Ca$_3$OS$_2$ (C2/c) by ML-HSE06 → estimated bandgap energy 4.0 eV